orthorhombic Pd3Te2(010) on a polar orthorhombic ZrO2(110) substrate, fit 3
functional: ML-r²SCAN+rVV10 with HSE06 band edges
remark: this method failed a lab check
n-SBH: 2.42 eV

tetragonal Hf2Ge(112) on a cubic SrS(100) substrate
functional: ML-r²SCAN+rVV10 with HSE06 band edges
remark: this method failed a lab check
n-SBH: 0.32 eV

B2 HoHg(110) on a cubic PbSe(110) substrate
functional: ML-r²SCAN+rVV10 with HSE06 band edges
remark: this method failed a lab check; 4f levels left out
n-SBH: -0.36 eV

body-centered cubic V(110) on a tetragonal Ga2AsP(100) [zincblende (110)] substrate
functional: ML-r²SCAN+rVV10 with HSE06 band edges
remark: this method failed a lab check
n-SBH: 0.75 eV

Pnma PdSi(011) on F-43m ZnS(110)
functional: ML-r²SCAN+rVV10 with HSE06 band edges
remark: this method failed a lab check
n-SBH: 1.48 eV

Im-3m Fe(110) on P63/mmc WSe2(0001)
functional: ML-r²SCAN+rVV10 with HSE06 band edges
remark: this method failed a lab check
n-SBH: 0.61 eV

hexagonal Ti(10-11) on a rock-salt NiO(100) substrate
functional: ML-r²SCAN+rVV10 with HSE06 band edges
remark: this method failed a lab check
n-SBH: 2.16 eV

NaCl-type PaN(100) on an orthorhombic Sr2SnS4(010) substrate
functional: ML-r²SCAN+rVV10 with HSE06 band edges
remark: this method failed a lab check
n-SBH: 0.70 eV